At the ML-r2SCAN level, orthorhombic Si5Co (Cmcm, no. 63) shows an energy of formation of -0.02 eV/atom.
At the ML-vdW-DF-cx level, triclinic Zr4MgSc3 (P-1, no. 2) shows an energy of formation of 0.02 eV/atom.
According to ML-r2SCAN, monoclinic PtTlLiF6 (P21/c, no. 14) has an energy of formation of -2.08 eV/atom.
According to ML-r2SCAN, orthorhombic Pt4RhTi (Cmmm, no. 65) has an energy of formation of -0.64 eV/atom.
At the ML-r2SCAN level, cubic Sn4Cu4LaPt7O24 (P-43m, no. 215) shows an energy of formation of -1.11 eV/atom.
At the ML-HSE06+D3 level, rhombohedral Cr3AlMg2S8 (R-3m, no. 166) shows an energy of formation of -1.26 eV/atom.
At the ML-r2SCAN level, monoclinic PuO5As (C2/c, no. 15) shows an energy of formation of -2.19 eV/atom.
At the ML-r2SCAN level, Cr(Se2O5)(SeO4) (Cc) shows an energy of formation of -1.01 eV/atom.
At the ML-r2SCAN level, tetragonal Ga3Ca3SrBa2Ge3N3 (P4/nmm, no. 129) shows an energy of formation of -0.80 eV/atom.
At the ML-r2SCAN level, hexagonal Zr8O (P63/mmc, no. 194) shows an energy of formation of -0.64 eV/atom.
According to ML-r²SCAN+rVV10, tetragonal Al2InY2 (P4/mbm, no. 127) has an energy of formation of -0.56 eV/atom.
At the ML-r2SCAN level, orthorhombic GaAg3Pt3 (Pmmm, no. 47) shows an energy of formation of -0.21 eV/atom.